Estimated by a model fitted to DFT

{"compound": "bcc W(100)/BPO₄(100) interface", "method": "surrogate r2SCAN+rVV10", "remark": "this method failed a lab check: work of separation", "W_sep [J/m^2]": 1}
{"compound": "La₂BiO₂(101)/Ti₆Ge₅(010) interface", "method": "surrogate r2SCAN+rVV10", "W_sep [J/m^2]": 1.9}